These calculated values have been blurred a little, so none is exact.

If approximate r2SCAN+rVV10 with HSE06 band edges is used for a Mo0.5W0.5S2/WSi2N4 van der Waals heterostructure, the resulting conduction band offset of Mo0.5W0.5S2 with respect to WSi2N4 is -1.0 eV.
In the case of migration of the Zr_W–V_W pair in bcc W, the formation energy of a vacancy from approximate r2SCAN meta-GGA is about 3.71 eV.
If approximate HSE06 hybrid DFT is used for P on Si's site next to Ti on Si's site in 4H-SiC (P63mc), the resulting binding energy Eb for P_Si (q = +1) + Ti_Si (q = 0) ⇌ (P_Si-Ti_Si) (q = +1) (positive means attraction) is 0.16 eV.
The predicted binding energy Eb for neutral defects (positive means attraction) for a Cu–Lu defect pair (Cu_i–Lu_Hf) in baddeleyite-type HfO2, using approximate HSE06 hybrid DFT, is about 5.06 eV.
In this work, the metastable (-1/-2) defect level above the top of the valence band for a Sr–Al defect pair (Sr_Zr–Al_Zr) in m-ZrO2 (remark: the host may rearrange around Al_Zr–Sr_Zr(-1)) at the approximate HSE06 hybrid DFT level is 1.84 eV.
Evaluating the conduction band offset of MgI2 with respect to SrCaSn for MgI2(01-11)/SrCaSn(001) with approximate r2SCAN+rVV10 with HSE06 band edges gives about -0.60 eV.
Property: activation energy for diffusion; system: migration of the Si_Ti–V_Ti pair in hcp Ti; approximate r2SCAN meta-GGA value: about 3.52 eV.
According to approximate HSE06 with spin–orbit coupling, the conduction band offset of GaAs with respect to In0.375Al0.625As0.6875P0.3125 for an In0.375Al0.625As0.6875P0.3125/GaAs heterostructure (substrate: GaAs(001)) equals 0.08 eV.
This section concerns migration of the Au_Ir–V_Ir pair in fcc Ir, whose energy of the highest-lying transition state in which the impurity atom moves in approximate r2SCAN meta-GGA is about 1.26 eV.
Approximate r2SCAN+rVV10 with HSE06 band edges predicts the conduction band offset of Mo0.5W0.5S2 with respect to HfSe2 for a Mo0.5W0.5S2/HfSe2 van der Waals heterostructure to be about 0.33 eV.
